1. O5Sn3Te (space group P2/m, #10): ML-HSE06 estimated VBM–CBM gap 0.07 eV
2. HfF (space group Fm-3m): ML-HSE06 estimated VBM–CBM gap 0.00 eV
3. CsIrF6 (space group R-3): ML-GW (G0W0@r2SCAN) estimated VBM–CBM gap 3.13 eV
4. NaTi5O4 (space group P63/mmc): ML-HSE06 estimated VBM–CBM gap 0.00 eV
5. HgMgN4Si2 (space group Cmc2_1, #36): ML-evGW0 estimated VBM–CBM gap 3.21 eV
6. AgAuBaTe2 (space group Cmme, #67): ML-HSE06 estimated VBM–CBM gap 1.15 eV
7. HfNb3O6 (space group R-3, #148): ML-HSE06 estimated VBM–CBM gap 1.92 eV
8. C12H13BN8 (space group P2_1, #4): ML-HSE06 estimated VBM–CBM gap 5.03 eV
9. C15H13IN2OS (space group P-1): ML-HSE06 estimated VBM–CBM gap 3.37 eV
10. Ag6F13RhZr (space group P-1, #2): ML-HSE06 estimated VBM–CBM gap 2.76 eV
11. Nd2Ta9Co3S20 (space group I4/mmm): ML-HSE06 (remark: 4f levels left out) estimated VBM–CBM gap 0.00 eV
12. NaH (sodium hydride) (space group P6_3mc, #186): ML-HSE06 estimated VBM–CBM gap 4.88 eV